Surrogate-model predictions

Task: estimate the ML-r2SCAN+rVV10 result for Pt₃Sn(111) deposited on zircon-type ZrSiO₄(101) (remark: this method failed a lab check: a work of adhesion's change between two substrates).
Answer: work of separation W_sep 1.3 J/m^2

Q: What does ML-r2SCAN+rVV10 give for Cmcm ScGe(001) on P42/mnm TaO2(100)?
A: The work of separation W_sep is 2.02 J/m^2.

Q: What does ML-r2SCAN+rVV10 give for ScPd₃(111) grown on Pb(111)?
A: The work of separation W_sep is 2.19 J/m^2.

Task: estimate the ML-r2SCAN+rVV10 result for P-31m Li2ZrF6(10-11) on P42/mnm TiO2(110).
Answer: work of separation W_sep 0.7 J/m^2

Q: What does ML-r2SCAN+rVV10 give for AgCu₂PS₄(010) grown on tetragonal ZrO₂(101)?
A: The work of separation W_sep is 0.7 J/m^2.

Q: What does ML-r2SCAN+rVV10 give for Rh₂P(110) grown on Ni(111)?
A: The work of separation W_sep is 3.48 J/m^2.

Q: What does ML-r2SCAN+rVV10 give for ThN(100) grown on trigonal Pr₂O₃(011̄1) (remark: this method failed a lab check: work of separation)?
A: The work of separation W_sep is 1.61 J/m^2.

Task: estimate the ML-r2SCAN+rVV10 result for MoC(112̄0) grown on Ca₃BN₃(110) (remark: this method failed a lab check: work of separation).
Answer: work of separation W_sep 2 J/m^2